A fitted model's guesses for real and hypothetical materials (not calculations):

ML-r²SCAN with HSE06 band edges predicts that the N self-interstitial in C4H5CdN2O4P in P21/c (remark: further charges may be stable) has a transition level above valence band (0/-1) of 2.66 eV.

ML-r²SCAN+rVV10 with HSE06 band edges gives P63/mmc Ru(0001) on R-3m ScAlCO(01-12) (remark: this method failed a lab check) an electron barrier of 0.75 eV.

ML-r2SCAN meta-GGA gives Sc2Mg3Ni2 in C2/m a plasma frequency of 3.96 eV.

ML-HSE06 + SOC gives the In0.8125Ga0.1875As/In0.0625Al0.0625Ga0.875As heterojunction, (110) orientation, at the in-plane lattice constant of GaAs (remark: this method failed a lab check) a hole barrier from the first layer into the second of 0.35 eV.

ML-r2SCAN meta-GGA predicts that the (110) surface of Y4ZrN5 in I4/mmm has a surface energy of 1.15 J/m2.

ML-r²SCAN+rVV10 predicts that amorphous Ga56Zr33Ta11 oxide (remark: a learned potential made the glass) has a density of 5.68 g/cm³.

ML-r²SCAN+rVV10 gives Be5Zn7P8 in P-4m2 a mean linear thermal expansion at 300 K of 10.9 ppm/K.

ML-r2SCAN meta-GGA gives HfMgTiCu in P-6m2 an estimated band gap of 0.00 eV.

ML-r²SCAN+rVV10 gives cubic Al (100) on a triclinic In4Sn3O12 (001) substrate (remark: this method failed a lab check) a work of separation of 2.41 J/m².

ML-r²SCAN+rVV10 gives AlSeO3(1-10) surface in P-1 (from the bulk band edges) an ionization potential of 6.72 eV.

ML-r2SCAN meta-GGA predicts that the (110) surface of ZnInScO4 in Cmcm has an ionization potential of 6.22 eV.

ML-HSE06 + SOC gives the InAs/In0.8125Al0.0625Ga0.125As0.5P0.5 heterojunction, (001) orientation, at the in-plane lattice constant of InP (remark: this method failed a lab check) an electron barrier from the first layer into the second of 0.35 eV.

ML-r²SCAN+rVV10 predicts that ZnRh3P3 in Pm has a formation energy of -0.61 eV/atom.

ML-r2SCAN meta-GGA gives BaAu2Zn6(001) surface in P4/mmm a surface energy of 0.75 J/m2.

ML-HSE06 + SOC gives the CdSe/In0.5Al0.5As0.625Sb0.375 heterojunction, (001) orientation, at the in-plane lattice constant of Zn0.125Cd0.875Se (remark: this method failed a lab check) an electron barrier from the first layer into the second of 0.65 eV.

ML-r²SCAN+rVV10 with HSE06 band edges gives an orthorhombic Sr3Sn2O7 (100)/tetragonal HfO2 (001) stack a valence offset (film less substrate) of 0.88 eV.